- tetragonal CsNa2LaI3Br3 (P42/nmc): ML-r2SCAN+rVV10 predicted min. direct gap 3.57 eV
- triclinic Gd2Ti2WI4O20 (P-1): ML-r2SCAN+rVV10 predicted min. direct gap 3.07 eV
- Zr8Sc16Mn7ZnO48 (C2/m): ML-r2SCAN meta-GGA predicted min. direct gap 2.10 eV
- rhombohedral Mg3TiO6 (R3): ML-r2SCAN+U+rVV10 predicted min. direct gap 2.66 eV
- orthorhombic BaAuOF (Cmme): ML-HSE06 hybrid DFT predicted min. direct gap 2.55 eV
- cubic palladium diphosphide (Pa-3): ML-r2SCAN+rVV10 predicted min. direct gap 0.74 eV
- hexagonal YSc3O6 (P63/mcm): ML-r2SCAN+U predicted min. direct gap 3.49 eV
- monoclinic Cu2DyBTe4 (C2): ML-r2SCAN meta-GGA (remark: 4f levels left out) predicted min. direct gap 0.80 eV
- orthorhombic BiNiAl3O7 (Aem2): ML-r2SCAN+U predicted min. direct gap 2.94 eV
- TlHfF5 (P21/c): ML-r2SCAN meta-GGA predicted min. direct gap 5.30 eV
- cubic Th2Np2N7 (Fd-3m): ML-r2SCAN meta-GGA predicted min. direct gap 0.68 eV
- hexagonal Ge2CO2 (P-6m2): ML-r2SCAN+rVV10 predicted min. direct gap 2.71 eV
- triclinic C8H17NSGe (P-1): ML-HSE06 hybrid DFT predicted min. direct gap 4.13 eV
- rhombohedral CaRu4(PO4)6 (R-3): ML-r2SCAN meta-GGA predicted min. direct gap 0.48 eV
- tetragonal CaZnAsF (P4/nmm): ML-r2SCAN meta-GGA predicted min. direct gap 1.46 eV
- tetragonal Cr2O(SeO3)2 (P42/ncm): ML-HSE06 hybrid DFT predicted min. direct gap 3.13 eV